A fitted model's guesses for real and hypothetical materials (not calculations):

ML-r2SCAN with HSE06 band edges predicts that O-site N in Ta2O5 in C2/c, monoclinic (in the growth limit that most favours this defect) (remark: further charges may be stable) has a formation energy with Fermi level at valence band top (charge +2) of -1.4 eV.